Key facts about Y5In3
• ML-estimated heat of formation: -0.61 eV/at. Sm0.79Pr0.21CoO2.982 sample notes — ML-estimated enthalpy of formation should be -2.64 eV per atom.